ML estimates for materials that may not exist (not simulated directly).

When Cu4Pb2O [P21/m] is calculated with ML-r²SCAN+rVV10, the density is 9.8 g/cm³.